Machine-learning estimates, not calculations

With ML-predicted r2SCAN+rVV10, we obtain for TiSi2(010) (Fddd) on top of NdBO3(100) (remark: this method failed a lab check: work of separation) an ideal work of separation of 1.31 J/m².
With ML-predicted r2SCAN+rVV10, we obtain for YAg(110) on top of P2O5(100) (remark: this method failed a lab check: work of separation) an ideal work of separation of 0.91 J/m².
Calculations on La2BiO2(101) on top of Ta(110) with ML-predicted r2SCAN+rVV10 yield an ideal work of separation of 2.4 J/m².
With ML-predicted r2SCAN+rVV10, we obtain for FeNi3(111) on top of SmRh(111) an ideal work of separation of 3.4 J/m².
With ML-predicted r2SCAN+rVV10, we obtain for P63/mmc Ru(10-10) on Ibam Ba2ZnBi2(110) (remark: this method failed a lab check: work of separation) an ideal work of separation of 1.89 J/m².
With ML-predicted r2SCAN+rVV10, we obtain for TaNi2(001) on top of Zr2Si(001) an ideal work of separation of 4.22 J/m².
With ML-predicted r2SCAN+rVV10, we obtain for V8N(110) on top of Cu2SnTe3(010) an ideal work of separation of 2.88 J/m².
Calculations on rhombohedral CuAlO2(01-12) on top of CsPbCl3(100) with ML-predicted r2SCAN+rVV10 yield an ideal work of separation of 0.64 J/m².
Calculations on Al(100) on top of ZrCoBi(110) with ML-predicted r2SCAN+rVV10 (remark: this method failed a lab check: work of separation) yield an ideal work of separation of 2.2 J/m².
Calculations on I-42d ZnCN2(110) on P4/nmm SmSF(001) with ML-predicted r2SCAN+rVV10 yield an ideal work of separation of 0.43 J/m².
Calculations on rhombohedral InSe(0001) on top of Sr3P2O8(0001) with ML-predicted r2SCAN+rVV10 yield an ideal work of separation of 0.25 J/m².
With ML-predicted r2SCAN+rVV10, we obtain for Li(100) on top of Ta5Si3(110) an ideal work of separation of 2.42 J/m².
Calculations on Sr3P2O8(01-12) on top of NdN(100) with ML-predicted r2SCAN+rVV10 yield an ideal work of separation of 0.86 J/m².
Calculations on a film of Ce(111) on N-terminated Ti3AlN(001) with ML-predicted r2SCAN+rVV10 (remark: this method has passed no lab check, and failed one on pairs that react) yield an ideal work of separation of 2.48 J/m².
Calculations on Pd2Ge(10-10) on top of MgGeP2(110) with ML-predicted r2SCAN+rVV10 (remark: this method failed a lab check: work of separation) yield an ideal work of separation of 1.91 J/m².
Calculations on Sc3InN(111) on top of MgB2(0001) with ML-predicted r2SCAN+rVV10 yield an ideal work of separation of 5.97 J/m².